# Properties predicted by machine learning for known or invented materials (not simulated directly)

With ML-HSE06, we obtain for MnH27C22N4O5 (P-1) an electronic dielectric constant of 2.77.